Surrogate-model predictions

## 2H-MoS2 (space group P63/mmc), Mg on Mo's site next to interstitial Fe
estimated HSE06 results
remark: shallow levels aren't counted
transition level ε(+1/0) measured from the VBM: 0.1 eV

## alpha-gallium(III) nitride, pair made of a tellurium atom occupying a nitrogen lattice site and an aluminum atom occupying a gallium lattice site
estimated HSE06 results
pairing energy for E_F at the VBM (positive = bound): 0.04 eV

## wurtzite BeO (space group P63mc), C on O's site next to interstitial Cu
ML-estimated HSE06 results
pairing energy for C_O′′ + Cu_i′ ⇌ (C_O–Cu_i)′′′ (positive = bound): 0.3 eV

## α-quartz silicon dioxide, lutetium hopping between interstitial positions, 3+ charge state
ML-estimated r2SCAN results
migration barrier: 0.53 eV

## beta-trisilicon tetranitride, pair made of a native nitrogen interstitial and an yttrium atom occupying a silicon lattice site
ML-HSE06 results
pairing energy for Y_Si^{×} + N_i^{•} ⇌ (Y_Si–N_i)^{•} (positive = bound): 1.46 eV

## monoclinic indium gallium zinc oxide (space group P2/m, monoclinic), pair made of a selenium atom occupying an oxygen lattice site and a calcium atom occupying an indium lattice site, atomically ordered alloy
estimated HSE06 results
pairing energy for Ca_In′ + Se_O^{••} ⇌ (Ca_In–Se_O)^{•} (positive = bound): 1.05 eV

## 3C-carborundum, oxygen–vacancy pair moving on the silicon sublattice, 2+ charge state
surrogate r2SCAN results
migration barrier: 7.39 eV

## ferroelectric orthorhombic hafnium dioxide, pair made of a tin atom occupying a hafnium lattice site and a lanthanum atom occupying a hafnium lattice site
ML-estimated HSE06 results
pairing energy for E_F at midgap (positive = bound): 0.16 eV

## cubic calcium difluoride (space group Fm-3m, cubic), pair made of interstitial potassium and a zirconium atom occupying a calcium lattice site
estimated HSE06 results
pairing energy for Zr_Ca′ + K_i^{•} ⇌ (Zr_Ca–K_i)^{×} (positive = bound): 1.07 eV

## tetragonal rutile stannic oxide, pair made of a calcium atom occupying a tin lattice site and a carbon atom occupying a tin lattice site
estimated HSE06 results
remark: shallow levels aren't counted
transition level ε(−1/−2) measured down from the CBM: 1.13 eV

## BAs (space group F-43m), Mn migration by the interstitial mechanism, zinc-blende, charge 0
estimated r2SCAN results
migration barrier: 1.22 eV

## hexagonal boron nitride, pair made of a sulfur atom occupying a nitrogen lattice site and an arsenic atom occupying a nitrogen lattice site
surrogate HSE06 results
pairing energy for As_N^{•} + S_N^{•} ⇌ (As_N–S_N)^{••} (positive = bound): -0.69 eV

## bixbyite scandium(III) oxide, pair made of a nitrogen atom occupying an oxygen lattice site and a silver atom occupying a scandium lattice site
estimated HSE06 results
remark: shallow levels aren't counted
transition level ε(+2/+1) measured from the VBM: 1.86 eV

## monoclinic hafnium zirconate (space group Pc, monoclinic), pair made of interstitial copper and a phosphorus atom occupying a zirconium lattice site, atomically ordered alloy
ML-predicted HSE06 results
pairing energy for Fermi level at the host's own trapped hole's level (positive = bound): 0.26 eV

## Si2N2O (space group Cmc21), P on O's site next to Sr on Si's site
surrogate HSE06 results
pairing energy for P_O′ + Sr_Si′′ ⇌ (P_O–Sr_Si)′′′ (positive = bound): -1.19 eV

## cubic cerium(IV) oxide, pair made of interstitial lithium and a carbon atom occupying an oxygen lattice site
ML-predicted HSE06 results
remark: shallow levels aren't counted
transition level ε(0/−1) measured from the VBM: 2.57 eV

## theta-aluminium oxide (space group C2/m, monoclinic), pair made of interstitial chlorine and a carbon atom occupying an aluminum lattice site
estimated HSE06 results
pairing energy for C_Al^{•} + Cl_i^{•} ⇌ (C_Al–Cl_i)^{••} (positive = bound): 0.92 eV

## cuprite dicopper oxide, antimony hopping between interstitial positions, 5+ charge state
ML-r2SCAN results
migration barrier: 1.38 eV

## m-zirconium oxide, pair made of the zirconium vacancy and an iron atom occupying a zirconium lattice site
ML-predicted HSE06 results
pairing energy for Fe_Zr′ + V_Zr′′ ⇌ (Fe_Zr–V_Zr)′′′ (positive = bound): 0.17 eV

## bixbyite indium sesquioxide (space group Ia-3, cubic), pair made of a manganese atom occupying an indium lattice site and a gallium atom occupying an indium lattice site
estimated HSE06 results
pairing energy for neutral defects (positive = bound): 0.01 eV

## diamond-cubic Ge (space group Fd-3m), W on Ge's site next to interstitial Be
ML-estimated HSE06 results
remark: shallow levels aren't counted
transition level ε(+2/+1) measured from the VBM: 0.39 eV

## zinc-blende SiGe, pair made of a gallium atom occupying a silicon lattice site and an aluminum atom occupying a germanium lattice site, atomically ordered alloy
ML-HSE06 results
pairing energy for Al_Ge′ + Ga_Si′ + h⁺ ⇌ (Al_Ge–Ga_Si)′ (positive = bound): -0.18 eV

## monoclinic gallia, pair made of a titanium atom occupying a gallium lattice site and an iron atom occupying a gallium lattice site
ML-predicted HSE06 results
remark: shallow levels aren't counted
transition level ε(+2/+1) measured from the VBM: 0.35 eV

## wurtzite aluminium nitride, pair made of interstitial oxygen and a manganese atom occupying an aluminum lattice site
ML-HSE06 results
remark: shallow levels aren't counted
transition level ε(−2/−3) measured from the VBM: 4.11 eV